The ML-estimated bulk modulus B of Ce0.75Ho0.25IrIn5 lies near 80 GPa.

The ML-estimated bulk modulus B of Cu4PdO6 lies near 120 GPa.